To the reader: each result here is what a machine-learned model estimates the named functional would give, not a calculation or measurement. Some random noise has been added.

This section concerns an extra H atom between lattice sites at the NiSi/Ge(001) interface (remark: an idealized interface), whose dopant segregation energy in surrogate r2SCAN is -1.20 eV.
For As on a host lattice site at the interface of V3Si on SiGe(110) (remark: an idealized interface), the surrogate r2SCAN interfacial dopant segregation energy is about -1.4 eV.
For the nearest-neighbour pair of Al at an interstitial site and substitutional Ti in Ge (Fd-3m), the pair binding energy (neutral charge states, negative if unbound) expected from surrogate HSE06 is 1.5 eV.
Modelling a defect pair in bulk hexagonal BN with Cl at an interstitial site next to the Co_i defect (remark: all defects neutral) with surrogate HSE06, one finds that the pair binding energy is 4.4 eV.
When a single O atom replacing P as a nearest neighbour of Sb on the In sublattice in zinc-blende InP is treated with surrogate HSE06, the binding energy (separated minus paired, all defects neutral) is 1.2 eV.
The surrogate r2SCAN result for the segregation energy of an extra F atom between lattice sites at the boundary between Ge(001) and a film of amorphous Al0.8Y0.2O1.5 (remark: an idealized interface; a learned potential made the glass) is -1.9 eV.
